Surrogate-model predictions

germanium, Cu_Ge-In_Ge complex
functional: ML-estimated HSE06
binding energy of the complex formed via Cu_Ge(-1) + In_Ge(-1) + h⁺ → Cu_Ge–In_Ge(-1): 0.6 eV

anatase TiO2, Fe on Ti's site next to Y on Ti's site
functional: ML-predicted HSE06
binding energy for E_F pinned at the conduction band's bottom: -0.11 eV

silicon-I, vanadium interstitial adjacent to a Cu interstitial
functional: surrogate HSE06
binding energy Eb (energy released on pairing) for EF at the VBM: -0.34 eV

wurtzite AlN, nearest-neighbour pair of substitutional Mn on the Al site and a single Mn atom replacing Al
functional: estimated HSE06
pair binding energy (Mn_Al(-1) + Mn_Al(-1) → Mn_Al–Mn_Al(-2)): -0.32 eV

hexagonal La2O3 [P-3m1], Re on La's site next to interstitial Li
functional: surrogate HSE06
pair binding energy at total charge -2: 1.02 eV

polar orthorhombic HfO2, nearest-neighbor pair of an yttrium atom occupying a hafnium site and arsenic substituting for oxygen
functional: ML-predicted HSE06
binding energy (positive if they attract) (As_O(+3) + Y_Hf(-1) → As_O–Y_Hf(+2)): 0.77 eV

zinc-blende GaP, Ga-on-P substitution paired with substitutional Ti on the Ga site at nearest-neighbour distance
functional: ML-HSE06
Fermi-level-dependent binding energy at the conduction band's bottom: 0.07 eV

quartz-type GeO2, beryllium substituting for germanium beside aluminum on the germanium site
functional: ML-estimated HSE06
stabilization energy of the pair in Al_Ge(-1) + Be_Ge(-2) → Al_Ge–Be_Ge(-3): -1.59 eV

β-Ga2O3, complex of Lu at a Ga site and interstitial Cl
functional: ML-predicted HSE06
stabilization energy of the pair in Lu_Ga(0) + Cl_i(-1) → Lu_Ga–Cl_i(-1): 0.6 eV

monoclinic ZrO2, Al_Zr-Cr_i complex
functional: ML-predicted HSE06
binding energy of the neutral pair: 4.04 eV

wurtzite GaN [P63mc], missing gallium atom beside phosphorus in place of one gallium atom
functional: ML-HSE06
binding energy of the pair in charge state -1: 3.05 eV

zircon (ZrSiO4), single P atom replacing Si in the first coordination shell of substitutional Ga on the Zr site
functional: ML-estimated HSE06
binding energy (attraction positive) for Ga_Zr(-1) + P_Si(-1) → Ga_Zr–P_Si(-2): 0.35 eV

wurtzite ZnO, Br replacing an O atom next to a Na atom occupying a Zn site
functional: estimated HSE06
binding energy of the neutral pair: 3.21 eV

α-Al2O3, O_Al substitutional defect with the C-on-O substitution as its nearest neighbour
functional: ML-HSE06
fixed-charge binding energy (q = -5): 0.22 eV

HfZrO4 [Pc], nearest-neighbor pair of Ge on the Zr site and Ag replacing a Zr atom, an ordered alloy
functional: estimated HSE06
binding energy of the +1 complex: 0.53 eV

CuAu-I ordered InGaAs2 [P-4m2], P_In substitutional defect and F occupying one As site side by side, an ordered alloy
functional: ML-HSE06
binding energy of the pair in charge state +2: 1.24 eV

bixbyite In2O3, N on O's site next to Ni on In's site
functional: surrogate HSE06
binding energy for all-neutral constituents: 1.43 eV

rutile SnO2, Hf on Sn's site next to La on Sn's site
functional: ML-estimated HSE06
energy released by the reaction Hf_Sn(0) + La_Sn(-1) → Hf_Sn–La_Sn(-1): 0.21 eV

4H-SiC, Zn on C's site next to interstitial Ni
functional: surrogate HSE06
binding energy for all-neutral constituents: 1.76 eV

α-quartz SiO2, Se replacing an O atom beside a B_Si substitution
functional: ML-predicted HSE06
binding energy (positive if they attract) (B_Si(+1) + Se_O(+2) → B_Si–Se_O(+3)): 3.87 eV

crystalline InGaZnO4, with Ga and Zn ordered in rows, nearest-neighbor pair of an O_Zn substitution and Ca at an In site
functional: ML-HSE06
stabilization energy of the pair in Ca_In(-1) + O_Zn(+1) → Ca_In–O_Zn(0): 0.86 eV

zinc-blende InP, Re substituting for In directly beside the V_P defect
functional: ML-predicted HSE06
neutral-state association energy: 1.15 eV

orthorhombic Si2N2O, F on the O sublattice as a nearest neighbour of one S atom in place of a host N atom
functional: ML-HSE06
pair binding energy (F_O(+1) + S_N(+1) → F_O–S_N(+2)): -0.48 eV

C-type Sc2O3, As_O-Sc_O complex
functional: ML-estimated HSE06
pair binding energy at total charge 0: 1.8 eV

bixbyite Y2O3, substitutional C on the O sublattice paired with Li on the Y site
functional: ML-estimated HSE06
charge-conserving binding energy for C_O(-2) + Li_Y(-2) → C_O–Li_Y(-4): -1.49 eV

BN [F-43m], interstitial Li next to an extra, interstitial Mn atom
functional: ML-HSE06
pair binding energy (Li_i(+1) + Mn_i(+1) → Li_i–Mn_i(+2)): 0 eV

MgO [Fm-3m], Ge_Mg-Ge_Mg complex
functional: ML-predicted HSE06
binding energy in the neutral charge state: 0.56 eV

zinc-blende CdTe, Re on the Cd sublattice immediately neighbouring a single Si atom replacing Te
functional: ML-HSE06
binding energy for Re_Cd(+1) + Si_Te(0) → Re_Cd–Si_Te(+1): 0.42 eV

diamond, nearest-neighbour pair of a single Ge atom replacing C and Te at a site normally held by C
functional: estimated HSE06
fixed-charge binding energy for Ge_C(0) + Te_C(+1) → Ge_C–Te_C(+1): -1.34 eV

SiGe, ordered as zinc blende (the real alloy is random), gallium in place of one silicon atom beside aluminum replacing a silicon atom
functional: surrogate HSE06
binding energy (positive if they attract) (Fermi level at the valence band's top): -0.31 eV

rhombohedral LaAlO3 [R-3c], Hf substituting for Al paired with Nb replacing a La atom
functional: ML-predicted HSE06
binding energy (Fermi level at mid-gap): 0.03 eV

molybdenite (MoS2) [P63/mmc], Re_Mo substitution next to Ti substituting for Mo
functional: ML-estimated HSE06
binding energy (positive if they attract) (Fermi level at mid-gap): 0.84 eV